Machine-learning estimates for materials that may not exist:

With ML-r2SCAN, we obtain for NiAs on GaSb(110) a specific interface energy γi of 0.7 J m-2.

With ML-r2SCAN, we obtain for the HfNi₂Si₂/Si(100) contact, with Y segregation a specific interface energy γi of 0.8 J m-2.

With ML-r2SCAN, we obtain for CuTe on InGaP2(001) a specific interface energy γi of 0.4 J m-2.

Calculations on Sb on AlGaN2(10-10) with ML-r2SCAN yield a specific interface energy γi of 1.7 J m-2.

Calculations on the PdCu₃/InAlAs₂(110) contact with ML-r2SCAN yield a specific interface energy γi of 0.6 J m-2.

Calculations on the Pd/Si(111) contact, with Sc segregation with ML-r2SCAN yield a specific interface energy γi of -3.8 J m-2.

Calculations on the La₂Sn₅/Si(111) contact, with O segregation with ML-r2SCAN yield a specific interface energy γi of -0.9 J m-2.

With ML-r2SCAN, we obtain for Sr5Ge3 on diamond(001) a specific interface energy γi of 4.1 J m-2.

Calculations on LaOs2 on AlN(000-1) with ML-r2SCAN yield a specific interface energy γi of 1.4 J m-2.

With ML-r2SCAN, we obtain for the Mo₈P₅/InGaP₂(110) contact a specific interface energy γi of 1.2 J m-2.

Calculations on TiB2 on Cd2SeTe(001) with ML-r2SCAN yield a specific interface energy γi of 2.0 J m-2.

With ML-r2SCAN, we obtain for the YSb/GaN(101̄0) contact a specific interface energy γi of 0.8 J m-2.

With ML-r2SCAN, we obtain for ScNiSi on InAlAs2(001) a specific interface energy γi of 0.3 J m-2.

Calculations on the CrB/Ga₂AsSb(110) contact with ML-r2SCAN yield a specific interface energy γi of 1.9 J m-2.

With ML-r2SCAN, we obtain for the ZrCu₅/InAlAs₂(110) contact a specific interface energy γi of 0.6 J m-2.

With ML-r2SCAN, we obtain for the Ir/c-BN(001) contact a specific interface energy γi of 4.6 J m-2.